At the ML-r2SCAN+rVV10 level, monolayer MoSSe (Se side down) on As(0001) shows an unrelaxed interfacial cleavage energy of 0.26 J/m².
According to ML-G0W0 with spin-orbit coupling, monoclinic Ag2Hg2SiSe3S2 (No. 4) has a predicted E_g of 1.25 eV.
According to ML-r²SCAN, a PdAs2 contact to diamond(110) has an areal energy density of the interface of 4.35 J/m².
At the ML-r2SCAN+rVV10 level, hexagonal Fr2CoSnBr6 (No. 194) shows an electron effective mass m* of 9.6 m_e.
At the ML-r²SCAN level, Y3TaNb9W2 (R-3m) shows a predicted E_g of 0.00 eV.
At the ML-r2SCAN+rVV10 level, a neutral Ag vacancy in Sc3Cd3Ag3Ge2S19 (Cc) (Ag-rich) shows an energy of formation of 1.18 eV.
According to ML-r2SCAN+rVV10, without spin-orbit coupling, over all directions, orthorhombic Sr3GaN3 (No. 62) has an electron effective mass m* of 0.31 m_e.
According to an ML model of the study of adsorption in HSE06 (starting from r2SCAN's structures), the cubic Tb2Mn21B6 (100) surface (No. 225) has an adsorption energy E_ads of CH3 calculated with the HSE06 hybrid functional of -0.18 eV.